Rough figures, taken from calculations and perturbed at random

tin(IV) oxide (space group P4₂/mnm, No. 136), K hopping between interstitial positions, rutile, singly positive by approximate DFT-r2SCAN => migration barrier (along [0 0 1]) 0.46 eV
A-type lanthanum sesquioxide, Si_La–Hf_La pair by approximate DFT-HSE06 (remark: the host may rearrange around Hf_La–Si_La(+4); the host may rearrange around Hf_La–Si_La(+5)) => transition level above valence band (+5/+4) 0.91 eV